Approximate values from a learned model for possibly hypothetical materials:

With ML-r²SCAN, we obtain for Au12Sn3Co3Zn25 in #121 an intensity reflection coefficient at 633 nm of 67.9 %.
Calculations on Ac4Cr2FeW2O15 in C2 with ML-r2SCAN+U yield an elastic stiffness C66 of 76.0 GPa.
Calculations on In4Sb2AsPd in #47 with ML-r²SCAN yield an interband imaginary permittivity ε″ at 1.25 eV of 34.5.
With ML-r2SCAN+rVV10, we obtain for F17H16N4O in #2 a volume per atom of 8.76 Å³ per atom.